Estimates for ideal, clean interfaces

[ML-predicted r2SCAN+rVV10] cubic CaSe(100) grown on tetragonal LaOCl(001): interfacial work of separation = 0.8 J/m²
[ML-predicted r2SCAN+rVV10] cubic HfIr3(111) grown on hexagonal AlN(11-20) (remark: this method failed a lab check: work of separation): interfacial work of separation = 2.9 J/m²
[ML-predicted r2SCAN+rVV10] trigonal Ta2C(01-11) grown on hexagonal Ru(0001): interfacial work of separation = 4.8 J/m²
[ML-predicted r2SCAN+rVV10] Al3Sc(111)/NaF(110) (rock salt type) (remark: this method failed a lab check: a work of adhesion's change between two substrates): interfacial work of separation = 0.7 J/m²
[ML-predicted r2SCAN+rVV10] R-3c LaCuO3(01-12) on Fm-3m Ca(100): interfacial work of separation = 5.4 J/m²
[ML-predicted r2SCAN+rVV10] monoclinic MoO2(010) grown on cubic VN(100): interfacial work of separation = 1.3 J/m²
[ML-predicted r2SCAN+rVV10] hexagonal Hf(0001) grown on orthorhombic Cu2MgSiSe4(010) (remark: this method failed a lab check: work of separation): interfacial work of separation = 2.3 J/m²
[ML-predicted r2SCAN+rVV10] Fm-3m Ac(111) on P63/mmc MoTe2(0001) (remark: this method failed a lab check: work of separation): interfacial work of separation = 1.1 J/m²
[ML-predicted r2SCAN+rVV10] cubic CoSi2(111) grown on orthorhombic Ni3B(001): interfacial work of separation = 4 J/m²
[ML-predicted r2SCAN+rVV10] AgMg(110)/RuSi(110) (caesium chloride type) (remark: this method has passed no lab check, and failed one on pairs that react): interfacial work of separation = 2.5 J/m²
[ML-predicted r2SCAN+rVV10] orthorhombic CuSe2(010) grown on tetragonal Ir3Si(001): interfacial work of separation = 2.4 J/m²
[ML-predicted r2SCAN+rVV10] F-43m GaP(111)A on F-43m GaAs(111)B: interfacial work of separation = 2.6 J/m²
[ML-predicted r2SCAN+rVV10] trigonal Ta2N(10-10) grown on tetragonal YSi2(001): interfacial work of separation = 3 J/m²
[ML-predicted r2SCAN+rVV10] Fd-3m Co3O4(100) on Pnnm OsP2(101): interfacial work of separation = 2.7 J/m²
[ML-predicted r2SCAN+rVV10] Cmcm YSi(001) on Fm-3m NbN(100): interfacial work of separation = 1.6 J/m²
[ML-predicted r2SCAN+rVV10] hexagonal NbN(10-10) grown on orthorhombic MoP2(010): interfacial work of separation = 0.9 J/m²